# Properties predicted by machine learning for known or invented materials

compound	space group	functional	estimated E_gap [eV]
triclinic ZnCrSF₅	#1	ML-HSE06	2.88